Predictions of a model fitted to DFT for possibly hypothetical materials (not calculations):

Calculations on Mg2Ir4Ru3In (#164) with ML-DFT (r2SCAN) yield a minimum unscreened ħω_p over polarizations of 3.37 eV. With ML-DFT (r2SCAN), we obtain for Ge2Ru2In3 (C2/m) a minimum unscreened ħω_p over polarizations of 2.69 eV. Calculations on Na5TeO6 (#12) with ML-DFT (r2SCAN) yield a minimum unscreened ħω_p over polarizations of 0.47 eV. Calculations on CrRu4Ga2Al (#166) with ML-DFT (r2SCAN) yield a minimum unscreened ħω_p over polarizations of 3.28 eV. Calculations on Pt4Mg5 (#139) with ML-DFT (r2SCAN) yield a minimum unscreened ħω_p over polarizations of 5.16 eV. Calculations on LaBi3Zn9 (#12) with ML-DFT (r2SCAN) yield a minimum unscreened ħω_p over polarizations of 3.69 eV. With ML-r2SCAN+rVV10, we obtain for Yb6Pr2In6Sb3S18 (P3m1) a minimum unscreened ħω_p over polarizations of 0.31 eV. Calculations on Y3Al2Sn9 (#71) with ML-DFT (r2SCAN) yield a minimum unscreened ħω_p over polarizations of 3.18 eV. Calculations on ZrAlGa (#187) with ML-DFT (r2SCAN) yield a minimum unscreened ħω_p over polarizations of 2.31 eV. With ML-DFT (r2SCAN), we obtain for HfNb5O4 (#12) a minimum unscreened ħω_p over polarizations of 2.00 eV. Calculations on Zr3RuGa3 (#12) with ML-DFT (r2SCAN) yield a minimum unscreened ħω_p over polarizations of 2.08 eV. With ML-DFT (r2SCAN), we obtain for Ta2Co3 (#166) a minimum unscreened ħω_p over polarizations of 2.35 eV. With ML-DFT (r2SCAN), we obtain for Rh2ZrAl (#63) a minimum unscreened ħω_p over polarizations of 2.54 eV. Calculations on Co3Al2Si2 (P63/mmc) with ML-DFT (r2SCAN) yield a minimum unscreened ħω_p over polarizations of 2.85 eV. Calculations on Y6InGa3Cu4Sn2Rh2 (P1) with ML-DFT (r2SCAN) yield a minimum unscreened ħω_p over polarizations of 2.15 eV. With ML-DFT (r2SCAN), we obtain for MgRhGaZn (#8) a minimum unscreened ħω_p over polarizations of 4.08 eV.